Estimates for ideal, clean interfaces

crystal & theory & remark & work of separation [J m⁻²] \\
\hline
rhombohedral Pt$_{2}$Te$_{3}$ (0001)/hexagonal AuSn (10$\bar{1}$1) & ML-predicted r²SCAN+rVV10 & - & 0.7 \\
cubic Cu$_{3}$Au (111)/rhombohedral Ti$_{2}$O$_{3}$ (0001) & ML-predicted r²SCAN+rVV10 & - & 2.09 \\
γ′-Cu$_{3}$Al (001)/cubic SrF$_{2}$ (111) & ML-predicted r²SCAN+rVV10 & this method failed a lab check: work of separation & 0.48 \\
Pm-3m Ti3InN(100) on Pm-3m PdCu3(100) & ML-predicted r²SCAN+rVV10 & - & 3.51 \\
cubic SrMg (100)/cubic GaAs (110) & ML-predicted r²SCAN+rVV10 & this method failed a lab check: work of separation & 1.42 \\
α-Pt$_{2}$Si (100)/perovskite GdScO$_{3}$ (001) & ML-predicted r²SCAN+rVV10 & this method failed a lab check: work of separation & 1.89 \\
rhombohedral Bi (01$\bar{1}$2)/rhombohedral KNdTe$_{2}$ (10$\bar{1}$4) & ML-predicted r²SCAN+rVV10 & this method failed a lab check: work of separation & 0.47 \\
tetragonal Ti$_{5}$Se$_{4}$ (100)/α-V$_{3}$S (101) & ML-predicted r²SCAN+rVV10 & - & 1.8 \\
Fm-3m HfN(100) on F-43m CdTe(100) & ML-predicted r²SCAN+rVV10 & this method failed a lab check: work of separation & 1.05 \\
monoclinic Pt$_{3}$Si (110)/tetragonal PaAs$_{2}$ (001) & ML-predicted r²SCAN+rVV10 & - & 2.4 \\
P-6m2 NbN(10-10) on R-3m NaN3(11-20) & ML-predicted r²SCAN+rVV10 & this method failed a lab check: work of separation & 0.49 \\
B2 ErMg (111)/hcp Er (0001) & ML-predicted r²SCAN+rVV10 & - & 2.34 \\